Properties predicted by machine learning for real and hypothetical materials (not simulated directly):

ML-r²SCAN+rVV10 gives C11H14O8 [P2_1] an estimated least direct gap slope with log volume of 0.85 eV. ML-r2SCAN predicts that Y4Hf2Ta2FeSb3 [P4/mmm] has a vibrational free energy (50 K) of 23.7 meV/atom. ML-r²SCAN shifted to the HSE06 gap gives ordered Cd0.25Zn0.75S [P3m1] a Abbe number of 15.5. ML-r2SCAN gives Bi3O5 [C2/m] (at 300 K) a tunnelling percent of conductivity of 37.3. ML-r2SCAN gives Na3In2 [P321] an interband ε2 (1.5 eV) of 26.8. ML-r2SCAN gives zinc sulphate [C2/c] (300 K) a lattice thermal diffusivity of 1.18 mm²/s. ML-r2SCAN gives Zr5Pd [P4/mmm] a reflectance (633 nm) of 62.8 %. ML-r2SCAN gives Cu11As [P-3m1] an interband ε2 (0.5 eV) of 112.